(100) MgGe64 surface in P-43m
functional: ML-RPBE
adsorption energy of O by RPBE: -0.1 eV

(10-10) ordered Rb0.5Na0.5Hg2 surface in P6/mmm
functional: ML-r2SCAN+rVV10
work function: 2.9 eV

Hf3Si2 in P4/mbm
functional: ML-r²SCAN
mean linear thermal expansion at 300 K: 7 ppm/K

SiSe2 (silicon diselenide) in P2_1/c, chlorine incorporated on the selenium sublattice (Cl_Se)
functional: ML-DD-RSH-CAM
remark: further charges may be stable
transition level above valence band (0/-1): 2.7 eV